Machine-learning estimates for materials that may not exist (not calculations).

Crystal  Symmetry  System  Theory  WF [eV]
orthorhombic Li2Mg2CdNi2Rh  Cmmm  (131) slab  ML-DFT (r2SCAN)  3.84
hexagonal Nb2CSe2  P63mc  (10-13) slab  ML-r²SCAN+rVV10  5.12